| Formula | Space group | Functional | Formation energy [eV/atom] |
|---|---|---|---|
| La$_4$Ca$_3$CrO$_{12}$ (lanthanum calcium chromium oxide) | P2$_1$/m | ML-r2SCAN+U | -3.21 |
| NbAl3Fe3Cu3Au3 | Immm | ML-r2SCAN meta-GGA | -0.15 |
| Sc$_2$Rh$_4$GaAl intermetallic | P4/mmm | ML-r2SCAN meta-GGA | -1.09 |
| Al12 Au1 Na3 O24 Sr8 | P-3m1 | ML-HSE06 hybrid DFT | -2.81 |
| Cu1 Mg14 Ni1 Y3 Zn4 | C2/m | ML-r2SCAN meta-GGA | -0.13 |
| H2 Os1 Se2 | P-3m1 | ML-r2SCAN+rVV10 | -0.05 |
| ordered Mg$_{0.25}$Cd$_{0.75}$S | P-4m2 | ML-r2SCAN meta-GGA | -1.01 |
| Ba$_2$La$_2$Sb$_3$ (barium lanthanum antimonide) | P-43m | ML-GGA-PBEsol | -1.04 |